Calculated results with some random noise added

Calculations on a complex of substitutional C on the O sublattice and substitutional Lu on the Hf sublattice in m-HfO2 with approximate HSE06 yield a binding energy in the neutral charge state of 2.98 eV.
With approximate HSE06, we obtain for the Ga_Zr-Sr_Zr pair in monoclinic ZrO2 (remark: the host may rearrange around Ga_Zr–Sr_Zr(0); the host may rearrange around Sr_Zr(0)) a complex binding energy, Ga_Zr(0) + Sr_Zr(0) → Ga_Zr–Sr_Zr(0) of 1 eV.
Calculations on C at a site normally held by N with one Ca atom in place of a host Al atom as its nearest neighbour in wurtzite AlN with approximate HSE06 (remark: C_N–Ca_Al(+4) may not be converged; C_N(+5) may not be converged) yield a binding energy at E_F = the valence band's top of 2.66 eV.
With approximate HSE06, we obtain for C substituting for Ga immediately neighbouring the N interstitial in wurtzite GaN in P63mc a binding energy (attraction positive) for C_Ga(+1) + N_i(+2) → C_Ga–N_i(+3) of 1.9 eV.